Rough figures, taken from calculations and perturbed at random

Within approximate DFT-HSE06, the C$_\text{Si}$-Mg$_\text{Si}$ associate in beta-trisilicon tetranitride (P6$_3$/m, #176) is found to have a binding energy (positive if they attract) (C_Si(0) + Mg_Si(0) → C_Si–Mg_Si(0)) of 3.03 eV.
The B$_\text{C}$-Be$_\text{Si}$ associate in 4H-carborundum was studied in approximate DFT-HSE06 (remark: B_C–Be_Si can rearrange into a lower defect), where its binding energy (positive if they attract) (B_C(0) + Be_Si(-1) → B_C–Be_Si(-1)) equals 2 eV.
Within approximate DFT-HSE06, the Ba$_\text{Hf}$-W$_\text{Hf}$ associate in monoclinic hafnium(IV) oxide (P2$_1$/c, #14) (remark: the host may rearrange around Ba_Hf–W_Hf(+2); the host may rearrange around Ba_Hf(0)) is found to have a binding energy (positive if they attract) (Ba_Hf(0) + W_Hf(+2) → Ba_Hf–W_Hf(+2)) of 0.3 eV.
Ga on Al's site next to Y on Al's site in alpha-Al2O3 (R-3c) was studied in approximate DFT-HSE06, where its binding energy (positive if they attract) (Ga_Al(0) + Y_Al(0) → Ga_Al–Y_Al(0)) equals 0.38 eV.
Within approximate DFT-HSE06, the S$_\text{N}$-V$_\text{N}$ associate in wurtzite gallium mononitride is found to have a binding energy (positive if they attract) (S_N(+1) + v_N(-1) → S_N–v_N(0)) of 1 eV.
Within approximate DFT-HSE06, Fe on Ga's site next to Li on Ga's site in β-Ga2O3 (C2/m) is found to have a binding energy (positive if they attract) (Fe_Ga(+1) + Li_Ga(+1) → Fe_Ga–Li_Ga(+2)) of -0.45 eV.
Ge on Si's site next to Sn on Si's site in α-quartz SiO2 (P3221) was studied in approximate DFT-HSE06, where its binding energy (positive if they attract) (Ge_Si(0) + Sn_Si(0) → Ge_Si–Sn_Si(0)) equals 0.14 eV.
Within approximate DFT-HSE06, the B$_\text{Si}$-Ti$_\text{Hf}$ associate in zircon-type hafnium(IV) silicate is found to have a binding energy (positive if they attract) (B_Si(0) + Ti_Hf(0) → B_Si–Ti_Hf(0)) of 0.19 eV.